# Output of a DFT surrogate for known or invented materials (not first-principles results)

BiLuSi$_{2}$ (Cmcm, No. 63) / ML-r2SCAN / dielectric loss factor ε″ at 633 nm wavelength 22.5
Al$_{7}$Zn$_{2}$Sr$_{3}$ (R-3m, No. 166) / ML-r2SCAN / dielectric loss factor ε″ at 633 nm wavelength 24.6
Ni$_{3}$RuB$_{2}$ (Pm, No. 6) / ML-r2SCAN / dielectric loss factor ε″ at 633 nm wavelength 21.1
La16SbTe8AsP6 (R-3m) / ML-r2SCAN+rVV10 / dielectric loss factor ε″ at 633 nm wavelength 2.3
AlGa$_{2}$PtBa$_{3}$Ge$_{2}$ (Amm2, No. 38) / ML-r2SCAN / dielectric loss factor ε″ at 633 nm wavelength 18.7
PdSr$_{2}$As$_{2}$ (C2/m, No. 12) / ML-r2SCAN+rVV10 / dielectric loss factor ε″ at 633 nm wavelength 9.5
Ni$_{3}$W (Cm, No. 8) / ML-r2SCAN / dielectric loss factor ε″ at 633 nm wavelength 34.7
Pd$_{7}$In$_{6}$Zn$_{2}$Ba$_{9}$ (C2/m, No. 12) / ML-r2SCAN / dielectric loss factor ε″ at 633 nm wavelength 12.8
IrFeAl$_{6}$Nb$_{4}$ (C2/m, No. 12) / ML-r2SCAN / dielectric loss factor ε″ at 633 nm wavelength 23.1
AlZnPt$_{4}$Zr$_{2}$ (P-3m1, No. 164) / ML-r2SCAN / dielectric loss factor ε″ at 633 nm wavelength 11.2
MgTa3Ga3Ni (C2/m) / ML-r2SCAN / dielectric loss factor ε″ at 633 nm wavelength 22.0
Sn$_{2}$Nb$_{4}$CBr (P-3m1, No. 164) / ML-r2SCAN / dielectric loss factor ε″ at 633 nm wavelength 17.4
Pd$_{3}$CuHf$_{2}$ (Cm, No. 8) / ML-r2SCAN / dielectric loss factor ε″ at 633 nm wavelength 12.4
BaNiAl3 (I4mm) / ML-r2SCAN / dielectric loss factor ε″ at 633 nm wavelength 13.7
Pd$_{3}$Ag$_{7}$Y$_{4}$Sr$_{9}$ (P-6m2, No. 187) / ML-r2SCAN / dielectric loss factor ε″ at 633 nm wavelength 10.1
Ag$_{35}$In$_{8}$Ti$_{5}$GeP$_{7}$ (P-6m2, No. 187) / ML-r2SCAN / dielectric loss factor ε″ at 633 nm wavelength 19.7
Au$_{3}$Ru$_{3}$Ga$_{6}$TiCa$_{12}$ (P-1, No. 2) / ML-r2SCAN / dielectric loss factor ε″ at 633 nm wavelength 15.4
AuAg$_{4}$Zn$_{4}$Mg$_{4}$Sm (P2$_{1}$/m, No. 11) / ML-r2SCAN / dielectric loss factor ε″ at 633 nm wavelength 15.4
Zn$_{3}$Mg$_{3}$La (P6$_{3}$/m, No. 176) / ML-r2SCAN / dielectric loss factor ε″ at 633 nm wavelength 24.8
Cu$_{2}$Ni$_{3}$Y (Cmmm, No. 65) / ML-r2SCAN / dielectric loss factor ε″ at 633 nm wavelength 21.1
Co$_{4}$Ca$_{3}$Ge$_{4}$ (C2/m, No. 12) / ML-r2SCAN / dielectric loss factor ε″ at 633 nm wavelength 15.4
Ga$_{5}$Ag$_{7}$ (C2/m, No. 12) / ML-r2SCAN / dielectric loss factor ε″ at 633 nm wavelength 19.6
CaScMnZn2As (I4mm) / ML-r2SCAN / dielectric loss factor ε″ at 633 nm wavelength 15.2
Ga$_{3}$ZnMo$_{12}$ (Pmmm, No. 47) / ML-r2SCAN / dielectric loss factor ε″ at 633 nm wavelength 33.2